Within ML-r2SCAN, a-Hf0.76Al0.13La0.11O1.276N0.403 (remark: a learned potential made the glass) is found to have a static dielectric constant ε0 of 21.
Within ML-PBEsol, the (110) surface plane of Sc5In3 in Cmmm, orthorhombic is found to have a WF of 3.6 eV.
Within ML-GW (G₀W₀@r2SCAN), RbTlC2O4 in P-1 is found to have an estimated Eg of 6.0 eV.
amorphous 94HfO2-6PbO (mol%) was studied in ML-r2SCAN (remark: a learned potential made the glass), where its static dielectric constant ε0 equals 20.
Within ML-r2SCAN, without spin-orbit coupling, over all directions, Bi2MnHfS6 in Pbcn is found to have a CBM effective mass of 0.7 m_e.
Within ML-HSE06+SOC, the AlAs0.25P0.75/Al0.375Ga0.625As interface (substrate: AlAs(110)) (remark: this method failed a lab check) is found to have an Ev(first layer) - Ev(second layer) of -0.6 eV.
Li16V3S11 in R-3m, rhombohedral was studied in ML-r2SCAN+rVV10, where its effective mass of holes equals 9 m_e.
Within ML-r2SCAN+rVV10, W(110) on TaN(10−10) (tungsten carbide structure) (remark: this method failed a lab check) is found to have a work of separation of 3.7 J/m2.
La3Bi2H5O5 in Ibca, orthorhombic (temperature: 300) was studied in ML-r2SCAN+rVV10, where its average LTC at 300 K excluding isotope scattering, from r2SCAN Boltzmann transport calculations equals 2.7 W/m-K.
Ca2Pd3CuSi4 in P-4m2, tetragonal was studied in ML-r2SCAN, where its estimated Eg equals 0.0 eV.
Within ML-r2SCAN+U, Ni3Ag4PPtO10 in Pm, monoclinic is found to have a bulk elastic modulus of 134 GPa.
K6HgS4 in P63mc, hexagonal was studied in ML-r2SCAN+rVV10, where its effective mass of holes equals 5 m_e.